ML estimates for real and hypothetical materials.

* tetragonal Ba2SnO4(001)/hexagonal MoSe2(0001) junction: ML-r²SCAN+rVV10 with HSE06 band edges valence band lineup (film measured from the substrate) -0.14 eV
* KGdS2 in #36: ML-r²SCAN+rVV10 electron effective mass 0.80 mₑ
* AlP2O6NH3F in P3, (10-12) surface, from the bulk band edges: ML-HSE06 VBM depth below vacuum 9.53 eV
* YBiO3 in R3c, Zr on Bi's site, in the growth that favours it most: ML-r²SCAN with HSE06 band edges (remark: further charges may be stable) formation energy with the Fermi level at midgap 0.93 eV
* TiVMnN in I4mm, (001) surface: an ML model of the study of adsorption in HSE06+D4 (starting from r²SCAN's structures) H adsorption energy (HSE06+D4) -0.11 eV
* ZnPdF6 in #148, substitutional Li impurity at the Zn site: ML-DD-RSH-CAM (remark: further charges may be stable) (0/1-) charge transition level above the VBM 2.16 eV
* interface between ZrB2 and H-terminated diamond(001): ML-r2SCAN interface energy E_int 3.23 J/m^2
* Gd4PtHf5O18 in P1: ML-r2SCAN G-modulus 85 GPa
* Al4Ga4P7N in #38, neutral P monovacancy, P-rich: ML-r2SCAN defect formation energy 3.48 eV
* Bi7ScTi6O24 in #1, Ti and Bi on each other's sites, charge: 0: ML-r2SCAN swap energy ΔE_swap for two nearby atoms 1.94 eV
* Bi3AsTe3S3 in #160: ML-r²SCAN+rVV10 electron effective mass 0.222 mₑ
* HfTl2In4Se13 in #11, (102) surface, from the bulk band edges: ML-r2SCAN VBM depth below vacuum 5.17 eV